Estimates for ideal, clean interfaces

* Ra(100) (Im-3m)/Cr2O3(01-12) (R-3c) interface: surrogate r²SCAN+rVV10 (remark: this method failed a lab check: work of separation) ideal work of separation (W_sep) 1.4 J/m2
* P6/mmm ThNi2(10-11) on I-42m Zr3GeO8(001): surrogate r²SCAN+rVV10 (remark: this method failed a lab check: work of separation) ideal work of separation (W_sep) 2.5 J/m2
* AgCl(110) (Fm-3m)/DyCl3(010) (Cmcm) interface: surrogate r²SCAN+rVV10 ideal work of separation (W_sep) 0.38 J/m2
* LaMg3(111) (Fm-3m)/SrTiO3(100) (Pm-3m) interface: surrogate r²SCAN+rVV10 (remark: this method failed a lab check: work of separation) ideal work of separation (W_sep) 2.29 J/m2
* CdSe(100) (F-43m)/Mg2Ge(110) (Fm-3m) interface: surrogate r²SCAN+rVV10 ideal work of separation (W_sep) 0.91 J/m2
* ZrRu(111) (Pm-3m)/BaTiO3(210) (P4mm) interface: surrogate r²SCAN+rVV10 (remark: this method failed a lab check: work of separation) ideal work of separation (W_sep) 2.22 J/m2
* P42/mnm MnF2(110) on I41/amd TbVO4(100): surrogate r²SCAN+rVV10 ideal work of separation (W_sep) 0.85 J/m2
* P63/mmc NiSb(0001) on Pm-3m FeCo(110): surrogate r²SCAN+rVV10 ideal work of separation (W_sep) 3.5 J/m2
* Fd-3m Pd13Te3(111) on R-3 MnTiO3(0001): surrogate r²SCAN+rVV10 (remark: this method failed a lab check: work of separation) ideal work of separation (W_sep) 1.52 J/m2
* LaRh2(110) (Fd-3m)/TiC(100) (Fm-3m) interface: surrogate r²SCAN+rVV10 ideal work of separation (W_sep) 2.79 J/m2
* Pm-3m Ni3Si(111) on Fddd TiSi2(010): surrogate r²SCAN+rVV10 ideal work of separation (W_sep) 3.66 J/m2
* Im-3m Nb(110) on Fd-3m YIr2(110): surrogate r²SCAN+rVV10 ideal work of separation (W_sep) 4.75 J/m2